Estimates, from a fitted model

Columns: ML-estimated thermal conductivity [W/mK]; ML-estimated volume modulus [GPa]; ML-estimated formation energy [eV/atom]
CoSCl₄ (No. 63): 1.89, 14.7, -0.65
Sc₀.₁₉Yb₁.₈₁Si₂O₇: 4.22, 151, -3.49
SrSm2Sc2O7 (P42/mnm): 2.14, 151, -3.78
V-Fe-Bi compound VFeBi: 8.1, 101, 0.02
potassium tin lead oxide (K₂Sn₂Pb₂O₅): 1.52, 27.7, -1.48
nickel indium aluminum selenide (Ni₃In₁.₄Al₀.₆Se₂) (No. 166): 9.4, 75, -0.45
Mg₂Ge₀.₃₂Si₀.₆₈: 3.99, 54, -0.28
Al0.85B0.15N: 10.1, 213, -1.53